Estimated by a model fitted to DFT

formula	space group	case	theory	migration energy [eV]
SiC	P63mc	Sn_Si–V_Si pair [+2], 4H	ML-predicted HSE06	6.93